# Properties predicted by machine learning for possibly hypothetical materials

Ca5Ag4Ge (P4/mmm) by ML-r2SCAN → transverse sound speed 2.02 km/s
Y3Co6Hf2 (Im-3m) by ML-r2SCAN → magnetisation 0.286 T
CsCa7GeN7 (Pbcn) by ML-r2SCAN → strongest infrared line 451 cm-1
Ni2Cu7 (P-31m) by ML-r2SCAN → least unscreened plasma energy over polarisations 6.05 eV
Sc2TiC2 (C2/c) by ML-r2SCAN → reflectance (550 nm) 35.8 %
La3Rh4 (R-3) by ML-r2SCAN → unscreened plasma energy of free electrons 2.30 eV
CaCrCoP2 (I-4m2) by ML-r2SCAN → states at the Fermi level 0.399 per eV per atom
a-Si31.8Na3.1O65.1 by ML-r2SCAN with HSE06's shift (remark: a learned potential made the glass; this method failed a lab check) → refractive index at 633 nm 1.472
CaAs2O6 (Pnma) by ML-r2SCAN → vibrational free energy (600 K) -9 meV/atom
CuC8H16Se4I (I4) by ML-r2SCAN+rVV10 → hole density of states mass 15.5 m_e
LaRuGe3 (I4mm) by ML-r2SCAN → vibrational free energy (50 K) 27.4 meV/atom
BaPbLa2Ga2O8 (P-1), 300 K by ML-r2SCAN → lattice thermal conductivity in 100 nm grains 1.40 W/(m K)
Ti3Cr3Ni3Sb4 (R32) by ML-r2SCAN → lowest plasmon 17.6 eV
Sb(0001) on Ti2N(111) (anti-rutile structure) by ML-r2SCAN+rVV10 (remark: this method failed a lab check) → work of adhesion (at most twice the metal's surface energy) 0.60 J/m²
Fr3Cs3Rb2F8 (Cmmm) by ML-r2SCAN shifted to the HSE06 gap → refractive index at 589 nm 1.53
Nb3RhC (Cmcm) by ML-r2SCAN → resistivity times mean free path along worst axis 18.7 ×10⁻¹⁶ Ω m²
NaSiO(OH)3 (P63) by ML-r2SCAN+rVV10 → predicted least direct gap 5.81 eV
F-43m BP(110) on Fdd2 Ba3P4(010) by ML-r2SCAN+rVV10 with HSE06 band edges → conduction offset (film less substrate) 0.18 eV
ZnIn2P2Te (Pmn21), P vacancy, in the growth that favours it most by ML-r2SCAN with HSE06 band edges (remark: further charges may be stable) → formation energy with Fermi level at valence band top (charge -1) 2.64 eV
SmGdIrPt2Rh4 (Cm) by ML-r2SCAN → highest plasma frequency 4.24 eV
Sr3LaTa3MoN10 (Pmn21), (010) surface by ML-r2SCAN → filled surface states above valence top 0.242 eV
HfSiO4 (hafnium silicate) (I41/a), Pd_Si by ML-r2SCAN, against HSE06's band edges → defect's deepest level, from the nearer band edge 2.95 eV
Zr9Sn3C8 (R-3m) by ML-r2SCAN → longitudinal sound speed 6.66 km/s
CuMgAlS3 (Cm) by ML-r2SCAN → elastic constant (C44) 35.7 GPa